Estimates, from a fitted model

For each compound: ML-estimated band gap [eV]; ML-estimated polycrystalline shear modulus [GPa]
RbInO₂ 3.63 48.6
CoNb0.25Ta1.75O6 (P42/mnm) 3.06 88
K₁.₆Rb₀.₄ZnSi₂Se₆ 2.89 11.6
Li₃AlSe₃ 3.81 17.6
Ca5Bi12.6In1.4O26 2.95 27.6
Li₂.₈As₀.₂₃Se₀.₇₇ 2.96 27.8
Fe₀.₄Sc₀.₆O₂ 1.45 55
CsSn₀.₇₂Ge₀.₂₈Br₃ 1.90 8.0